A machine-learned model estimated all of the following values to approximate the stated functional; they are not calculations or measurements. Some random noise has been added.

The segregation energy (best interface site versus semiconductor bulk, negative values favour pile-up) that ML-r2SCAN assigns to an interface between ScZn (relaxed from COD 1527719) and Si(001) containing the As_Si substitutional defect (remark: an idealized interface) is -1.3 eV.
For one Ta atom in an interstitial position at an interface site in the ZrGe/Si(111) stack (remark: an idealized interface), the segregation energy (negative when the best interface site is more stable than a site inside the semiconductor) at the ML-r2SCAN level of theory is -1.78 eV.
For C occupying one Si site at the interface of Si(001) with an overlayer of TiIr3 (remark: an idealized interface), ML-r2SCAN gives the solute segregation energy (energy with the dopant at its preferred interface site less that with it in the semiconductor) as -0.5 eV.
The ML-r2SCAN functional places the segregation energy (energy change on moving the dopant from inside the semiconductor to its most stable interface site) for a substitutional Bi atom at the interface of Ge(110) with an overlayer of HfSi2 (C49) (remark: an idealized interface) at -1.30 eV.
Within ML-r2SCAN, the segregation energy per atom (most stable interface position minus a position inside the semiconductor) for one S atom in an interstitial position at the interface that Si(111) forms with BaGe (relaxed from COD 2311050) (remark: an idealized interface) comes to -3.9 eV.
What does ML-r2SCAN give for the interfacial dopant segregation energy of Se at a site normally held by Si sitting between the amorphous TiO2 film and the Si(001) surface (remark: an idealized interface; a learned potential made the glass)? -1.0 eV.
The predicted segregation energy (dopant energy at the best interface site minus that inside the semiconductor) for As on a host lattice site at an interface site in the Yb3Si5/SiGe(001) stack (remark: an idealized interface), using ML-r2SCAN, is -1.5 eV.
Result for an extra Pd atom between lattice sites at the interface of Ge(111) with an overlayer of ScIr2 (remark: an idealized interface), ML-r2SCAN level, minimum segregation energy (interface minus semiconductor interior, at the most favourable site): -2.37 eV.
The ML-r2SCAN functional places the dopant segregation energy for the Al_Si substitutional defect at an interface site in the Pd/Si(001) stack (remark: an idealized interface) at -1.5 eV.
Entry for a single Pt interstitial at the interface of Si(110) with an overlayer of Zr3Cu4Si2 (relaxed from COD 1539121) (remark: an idealized interface): ML-r2SCAN energy of segregation (dopant at the optimal interface site minus dopant in the semiconductor) = about -2.4 eV.
In the ML-r2SCAN description of the TiAl (L10)/Ge(111) heterointerface hosting a substitutional Al atom (remark: an idealized interface), the segregation energy (negative when the best interface site is more stable than a site inside the semiconductor) is -0.62 eV.
The ML-r2SCAN interface segregation energy (referenced to the dopant inside the semiconductor, negative if the best interface site attracts it) for the B_Ge substitutional defect at the boundary between Ge(111) and a film of PtPb4 (remark: an idealized interface) is about -0.5 eV.
For reference, the ML-r2SCAN interface segregation energy for Zr at an interstitial site at the interface of Si(001) with an overlayer of LaZn (remark: an idealized interface) is -1.5 eV.
